Values estimated by a neural network for real and hypothetical materials.

YSe(100) on a Sr2TiO4(001) substrate | ML-r2SCAN+rVV10 (remark: this method failed a lab check) | separation work: 1.0 J m⁻²
Ta6S(10-1) on a Ba2CaWO6(110) substrate | ML-r2SCAN+rVV10 (remark: this method failed a lab check) | separation work: 2.2 J m⁻²
NiAl(110) on an Ar(111) substrate | ML-r2SCAN+rVV10 (remark: this method failed a lab check) | separation work: 0.1 J m⁻²
Sr4As2O(001) on a NbRh3(110) substrate | ML-r2SCAN+rVV10 (remark: this method failed a lab check) | separation work: 2.3 J m⁻²
NaF(100) on a CaF2(110) substrate, lattice match 2 | ML-r2SCAN+rVV10 (remark: this method failed a lab check) | separation work: 0.5 J m⁻²
ZnPtF6(01-12) on a rhombohedral MoS2(0001) substrate | ML-r2SCAN+rVV10 (remark: this method failed a lab check) | separation work: 0.2 J m⁻²
P-3m1 TiSe2(0001) on R-3c LaAlO3(11-20) | ML-r2SCAN+rVV10 (remark: this method failed a lab check) | separation work: 0.4 J m⁻²
Pnnm RuP2(101) on P4mm BaTiO3(100) | ML-r2SCAN+rVV10 (remark: this method failed a lab check) | separation work: 1.6 J m⁻²
I4/mmm In(101) on Pm-3m Ca3BiN(100), fit 2 | ML-r2SCAN+rVV10 (remark: this method failed a lab check) | separation work: 1.1 J m⁻²
SiGe(110) on a K2SnCl6(111) substrate | ML-r2SCAN+rVV10 (remark: this method failed a lab check) | separation work: 0.5 J m⁻²
Mo2B(001) on a ZnF2(100) substrate, lattice match 2 | ML-r2SCAN+rVV10 (remark: this method failed a lab check) | separation work: 2.0 J m⁻²
TiN(100) on a CuAl2(211) substrate, lattice match 3 | ML-r2SCAN+rVV10 (remark: this method failed a lab check) | separation work: 1.4 J m⁻²
Xe(111) on a rhombohedral Sc2O3(0001) substrate | ML-r2SCAN+rVV10 (remark: this method failed a lab check) | separation work: 0.2 J m⁻²
P63mc BeO(10-10) on P63/mmc LaSeF(0001) | ML-r2SCAN+rVV10 (remark: this method failed a lab check) | separation work: 0.9 J m⁻²
ScAlN2(100) [wurtzite (11-20)] on a CsAgO(100) substrate, lattice match 2 | ML-r2SCAN+rVV10 (remark: this method failed a lab check) | separation work: 1.0 J m⁻²
Pnma BaCO3(001) on Fd-3m Si(100) | ML-r2SCAN+rVV10 (remark: this method failed a lab check) | separation work: 0.6 J m⁻²
ZrRu(111) on a NdS2(011) substrate | ML-r2SCAN+rVV10 (remark: this method failed a lab check) | separation work: 2.8 J m⁻²
W5Si3(110) on a tetragonal ZrO2(100) substrate | ML-r2SCAN+rVV10 (remark: this method failed a lab check) | separation work: 2.0 J m⁻²
LaInO3(100) on a CdCl2(0001) substrate | ML-r2SCAN+rVV10 (remark: this method failed a lab check) | separation work: 0.3 J m⁻²
Nb2AlC(10-10) on a K2PtS2(001) substrate | ML-r2SCAN+rVV10 (remark: this method failed a lab check) | separation work: 0.5 J m⁻²
SnO2(101) on a BaCu2O2(100) substrate | ML-r2SCAN+rVV10 (remark: this method failed a lab check) | separation work: 1.5 J m⁻²
Mo(110) on an Ar(111) substrate, lattice match 2 | ML-r2SCAN+rVV10 (remark: this method failed a lab check) | separation work: 0.2 J m⁻²
ZnF2(100) on a BaSnO3(110) substrate, lattice match 2 | ML-r2SCAN+rVV10 (remark: this method failed a lab check) | separation work: 2.1 J m⁻²
rhombohedral Al2O3(01-12) on an AgCd2GaS4(110) substrate | ML-r2SCAN+rVV10 (remark: this method failed a lab check) | separation work: 0.6 J m⁻²